These calculated values have been blurred a little, so none is exact.

The approximate DFT-HSE06 binding energy (positive if they attract) (C_O(-2) + Ca_Hf(-2) → C_O–Ca_Hf(-4)) for C on O's site next to Ca on Hf's site in monoclinic HfO2 (P21/c) is about -1.6 eV.
Q: What is the approximate HSE06 + spin-orbit coupling shift of the electron barrier for As for Ge in plane 4 (site 6, with 2 Ge and 2 Si as neighbours) at a contact of amorphous Ti0.50(Si,Ge)0.50 on Si0.5Ge0.5, wide sample 6? A: -0.51 eV.
The binding energy (positive if they attract) (C_N(+1) + C_N(+1) → C_N–C_N(+2)) that approximate DFT-r2SCAN assigns to C on N's site next to C on N's site in Si2N2O (Cmc21) is -0.4 eV.
At the approximate DFT-HSE06 level, the shift of the band offsets (Ge less Si) for Sn incorporated on Ge or Si sites at the boundary between the Ge layer and the underlying Si(001) (1.69×10¹⁴ per cm²) is about 0.00 eV.
The binding energy (positive if they attract) (C_O(-2) + Zr_Al(+1) → C_O–Zr_Al(-1)) for a pair made of C at the O position and Zr at the Al position in α-Al2O3 (R-3c), according to approximate PBE0, is 2.79 eV.
For the GaAs/Ge(110) interface containing O interstitials (1.46×10¹⁴ per cm²), the segregation energy (from the interior of Ge) at the approximate DFT-HSE06 level of theory is about -0.19 eV.
For reference, the approximate DFT-r2SCAN transition level above valence band (0/-1) for N at the S position in 2H-WS2 (P6_3/mmc) is 0.38 eV.
For B on Si's site next to Sc on Si's site in 4H-SiC (P63mc), approximate DFT-HSE06 gives the transition level above valence band (0/-1) as about 1.06 eV.
As for Ge in place of Ga or In at the interface of In0.25Ga0.75As on GaAs(001) (1.56×10¹⁴ per cm²), the segregation energy (from the interior of GaAs) with approximate DFT-r2SCAN comes out at -0.03 eV.
Q: What is the approximate DFT-r2SCAN activation energy of diffusion for Re migration by the vacancy mechanism in Au (Fm-3m, fcc, on Au's site, paired with a vacancy of Au)? A: 1.02 eV.
Question: For LaMg(111) [Pm-3m] on a BaMg2Sb2(0001) [P-3m1] substrate (remark: this method failed a lab check: work of separation), what is the work of separation in approximate r2SCAN+rVV10? Answer: about 1.71 J/m².
According to approximate r2SCAN+rVV10, the work of separation for WP2(111) [Cmc2_1] on a BaMg2As2(0001) [P-3m1] substrate (remark: this method failed a lab check: work of separation) equals about 0.64 J/m².
For reference, the approximate r2SCAN+rVV10 with HSE06 band edges valence offset (film less substrate) for a Si3Ge(112) [P-4m2] [diamond structure (110)]/Sr2Ta2O7(010) [Cmcm] heterostructure is 4.2 eV.
The approximate DFT-HSE06 prediction for the binding energy (positive if they attract) (between neutral defects) of Y on Hf's site next to Y on Zr's site in HfZrO4 (Pc, an ordered alloy) is 0.88 eV.
The approximate DFT-HSE06 functional places the binding energy (positive if they attract) (between neutral defects) for a pair made of Al at the Hf position and F at the O position in ordered Hf0.5Zr0.5O2 (Pc, an ordered alloy) at 4.5 eV.
In this work, the upper bound on the migration barrier (in all three dimensions) for interstitial P diffusion in orthorhombic Si2N2O (charge state -1) at the approximate DFT-r2SCAN level is about 3.45 eV.
